compound  symmetry  case  method  ionization energy [eV]
Y4Zr3O12  C2/m  (11-2) surface  ML-r²SCAN  6.21
Sn5HfTi4O15  P4  (210) surface  ML-r²SCAN+rVV10  5.56
CsNaTiCl2F2  No. 5  (010)-oriented surface  ML-r²SCAN  2.42
cesium niobate  No. 57  (120)-oriented surface  ML-r²SCAN  6.43
CaY2Ag2O5  No. 166  (10-14)-oriented surface  ML-r²SCAN+U  4.79
In2AlP3  No. 36  (100)-oriented surface  ML-r²SCAN  5.69
K3Y2RhS6  C2/m  (10-1) surface  ML-r²SCAN  4.34
Mg2OSe  I-42d  (102) surface  ML-r²SCAN  5.61
LaAg2O4  No. 88  (100)-oriented surface  ML-r²SCAN+rVV10  5.26
Ba3Sr2Si2N6  No. 15  (100)-oriented surface  ML-r²SCAN  1.61
inverse spinel magnesium ferrite  No. 91  (110)-oriented surface  ML-r²SCAN  5.13
HfTaN3  No. 62  (101)-oriented surface  ML-r²SCAN  6.00
SiC6P2H18Cl4  No. 14  (100)-oriented surface  ML-r²SCAN+rVV10  6.43
K6LiSc14As7S14  No. 147  (12-32)-oriented surface  ML-r²SCAN+rVV10  4.16
strontium hexafluorozirconate  No. 225  (100)-oriented surface  ML-r²SCAN  9.63
Li4SnSe4  No. 63  (110)-oriented surface  ML-r²SCAN+rVV10  5.62
CaTe3  No. 113  (100)-oriented surface  ML-r²SCAN  5.52
KBa3RuO6  No. 167  (01-12)-oriented surface  ML-r²SCAN  2.23
Ba6Mg2Sb2Te5  No. 164  (01-11)-oriented surface  ML-r²SCAN+rVV10  3.86
Zn2SbN3  C2/m  (131) surface  ML-r²SCAN  4.96
Fr2Ag2ZrTe4  No. 21  (010)-oriented surface  ML-r²SCAN+rVV10  2.55
Ca3Al3SbGe2O14  No. 150  (10-10)-oriented surface  ML-r²SCAN  6.85
HfO2  P42/nmc  (101) surface  ML-r²SCAN  7.32
K2RhF8  C2/m  (001) surface  ML-r²SCAN  8.18